Compound  Symmetry  Case  Theory  IP [eV]
YCuO2 (01-12) surface  R-3m, no. 166  from the bulk band edges  ML-HSE  5.4